Predictions of a model fitted to DFT for possibly hypothetical materials.

Ta$_2$O$_5$ (tantalum oxide) (space group Pmmn)
functional: ML-r²SCAN
maximum IR mode intensity: 4136 km/mol